ML-r2SCAN meta-GGA gives RhNi21Hf5 (No. 139) an elastic constant (C44) of 113.1 GPa.

ML-r2SCAN meta-GGA predicts that VSc6O12 (No. 148) has a vibrational free energy (50 K) of 65.3 meV/atom.

ML-r2SCAN meta-GGA predicts that Hf3SbN2 (No. 194) has a reflectance (450 nm) of 62.5 %.

ML-r²SCAN+U gives Li2NiSnV2O8 (No. 11) a volume of 11.1 Å³/atom.

ML-r2SCAN meta-GGA predicts that In3Si2 (No. 167) has a density of 5.39 g/cm³.

ML-HSE06 hybrid DFT gives beta-Mo2BaTeO9 a predicted band gap with spin-orbit coupling of 4.13 eV.

ML-r²SCAN+rVV10 predicts that RbPO2S (P-1) (at 300 K) has a lattice thermal conductivity (c) of 0.52 W/(m K).

ML-HSE06+SOC gives the Al0.8125Ga0.1875As/In0.375Al0.5Ga0.125As heterojunction, (110) orientation, at the in-plane lattice constant of GaAs a predicted second layer's gap of 1.49 eV.

ML-r2SCAN meta-GGA gives ZrBaSi2O7 (No. 14) a refractive index of 1.78.

ML-r²SCAN+U+rVV10 predicts that Cs2LiMoCl6 (Fm-3m) has a largest spin moment within a sphere of 2.14 μB.

ML-r²SCAN+rVV10 gives YF3(001) with a Ru(0001) overlayer (remark: this method failed a lab check) a contact angle of 139 degrees.

ML-r2SCAN meta-GGA gives Mo3Pt3Ag2 (Immm) a least unscreened plasma energy over polarisations of 3.16 eV.

ML-r2SCAN meta-GGA predicts that TiRhMg14 (No. 123) has a unscreened plasma energy of free electrons of 3.77 eV.

ML-r2SCAN meta-GGA predicts that GaPt2Li3 (No. 227) has a vibrational free energy (200 K) of 19.3 meV/atom.

ML-r2SCAN meta-GGA gives Dy2TeO6 (C2/c) (remark: 4f levels left out) a predicted gap slope with log volume of -4.63 eV.

ML-r²SCAN+rVV10 and r²SCAN gives SnCdHgSe4 (No. 82) an electron polaron binding of 7 meV.